Machine-learning estimates for real and hypothetical materials (not first-principles results)

We ran ML-HSE06 on the (100) facet of BiZnO(AsO4) (No. 2) (from the bulk band edges) and found that its ionization potential is 7.0 eV.